orthorhombic InSbS₃(001) covered by cubic GaAs(110) by ML-r2SCAN+rVV10 with HSE06 band edges → valence offset (film less substrate) 1.58 eV
amorphous Si66Sr19Ta15 oxynitride with 9% N by ML-r2SCAN meta-GGA (remark: a learned potential made the glass) → formation energy -2.82 eV/atom
diopside-type CaMgGe₂O₆, gallium-on-germanium substitution (Ga_Ge) by ML-HSE06 hybrid DFT (remark: further charges may be stable) → transition level above valence band (0/-1) 1.30 eV
silver tetrathiophosphate (space group Pmn2₁), bromine-on-sulfur substitution (Br_S), in the growth that favours it most by ML-r2SCAN with HSE06 band edges (remark: further charges may be stable) → formation energy with Fermi level in mid gap 1.34 eV
β-Ga₁.₅In₀.₅O₃/β-AlGa₀.₅In₀.₅O₃, pseudomorphic on β-In₀.₂₅Ga₁.₇₅O₃(001) by an ML model of a dielectric-dependent hybrid with spin–orbit coupling (remark: this method failed a lab check) → electron barrier from the first layer into the second 0.44 eV
BePb on amorphous ZrO2 by ML-r2SCAN meta-GGA (remark: a learned potential made the glass; this method failed a lab check) → effective work function 3.73 eV
Y2Ta3V3In4N4 (space group C2/m) by ML-HSE06 hybrid DFT → predicted band gap 0.00 eV
cubic PbS(100) covered by cubic GaSb(100) by ML-r2SCAN+rVV10 with HSE06 band edges → valence offset (film less substrate) 0.86 eV